Machine-learning estimates, not calculations

TiO2, Mo in interstitial configuration, q = +4, rutile
functional: ML-estimated r2SCAN
kinetic barrier to long-range diffusion: 1.58 eV